ML estimates for real and hypothetical materials (not simulated directly).

ML-r2SCAN+rVV10 run on As(01-12)–ML SnS2 interface finished: unrelaxed W_sep = 0.33 J/m²
ML-r2SCAN+rVV10 run on monolayer MoS2 on Rh(110) finished: unrelaxed W_sep = 1.90 J/m²
ML-r2SCAN+rVV10 run on Cu(111)–ML SnO interface finished: unrelaxed W_sep = 1.25 J/m²
ML-r2SCAN+rVV10 run on ZrN(100)–ML antimonene interface finished: unrelaxed W_sep = 1.41 J/m²
ML-r2SCAN+rVV10 run on Au(100)–ML HfSe2 interface finished: unrelaxed W_sep = 0.66 J/m²
ML-r2SCAN+rVV10 run on monolayer SnSe on HfTe2 finished: unrelaxed W_sep = 0.33 J/m²
ML-r2SCAN+rVV10 run on IrO2(110)–ML WSi2N4 interface finished: unrelaxed W_sep = 0.55 J/m²
ML-r2SCAN+rVV10 run on TiN(100)–ML MoSSe (S side down) interface finished: unrelaxed W_sep = 0.82 J/m²
ML-r2SCAN+rVV10 run on monolayer antimonene on Pb(111) finished: unrelaxed W_sep = 0.42 J/m²
ML-r2SCAN+rVV10 run on Pb(110)–ML MoSe2 interface finished: unrelaxed W_sep = 0.43 J/m²
ML-r2SCAN+rVV10 run on monolayer Sb2Te3 on WSi2(110) finished: unrelaxed W_sep = 1.38 J/m²
ML-r2SCAN+rVV10 run on Ti(10-11)–ML MoTe2 interface finished: unrelaxed W_sep = 1.78 J/m²
ML-r2SCAN+rVV10 run on In(001)–ML PtSe2 interface finished: unrelaxed W_sep = 0.51 J/m²
ML-r2SCAN+rVV10 run on Ir(110)–ML WSSe (S side down) interface finished: unrelaxed W_sep = 1.72 J/m²
ML-r2SCAN+rVV10 run on RuAl(110)–ML h-BN interface finished: unrelaxed W_sep = 0.40 J/m²
ML-r2SCAN+rVV10 run on Fe(100)–ML WS2 interface finished: unrelaxed W_sep = 1.12 J/m²
ML-r2SCAN+rVV10 run on Pt(110)–ML PtTe2 interface finished: unrelaxed W_sep = 2.17 J/m²
ML-r2SCAN+rVV10 run on Td-WTe2–ML PdSe2 interface finished: unrelaxed W_sep = 0.28 J/m²
ML-r2SCAN+rVV10 run on NbSe2–ML TiS3 interface finished: unrelaxed W_sep = 0.29 J/m²
ML-r2SCAN+rVV10 run on TiS2–ML WSSe (S side down) interface finished: unrelaxed W_sep = 0.29 J/m²
ML-r2SCAN+rVV10 run on Cd(0001)–ML BiOI interface finished: unrelaxed W_sep = 0.34 J/m²
ML-r2SCAN+rVV10 run on monolayer antimonene on Ir(111) finished: unrelaxed W_sep = 1.92 J/m²
ML-r2SCAN+rVV10 run on monolayer SnSe2 on Nb(110) finished: unrelaxed W_sep = 6.89 J/m²
ML-r2SCAN+rVV10 run on Cu(111)–ML GeSe interface finished: unrelaxed W_sep = 1.21 J/m²
ML-r2SCAN+rVV10 run on graphite–ML MoTe2 interface finished: unrelaxed W_sep = 0.33 J/m²
ML-r2SCAN+rVV10 run on Cd(0001)–ML ZrNCl interface finished: unrelaxed W_sep = 0.36 J/m²
ML-r2SCAN+rVV10 run on Zn(10-10)–ML MoSi2N4 interface finished: unrelaxed W_sep = 0.34 J/m²
ML-r2SCAN+rVV10 run on Ni(100)–ML Sb2Te3 interface finished: unrelaxed W_sep = 2.68 J/m²
ML-r2SCAN+rVV10 run on IrTe2–ML WSSe (S side down) interface finished: unrelaxed W_sep = 0.31 J/m²
ML-r2SCAN+rVV10 run on Td-MoTe2–ML SnS interface finished: unrelaxed W_sep = 0.33 J/m²
ML-r2SCAN+rVV10 run on Re(0001)–ML HfS2 interface finished: unrelaxed W_sep = 1.43 J/m²
ML-r2SCAN+rVV10 run on monolayer WS2 on ZrSiS finished: unrelaxed W_sep = 0.30 J/m²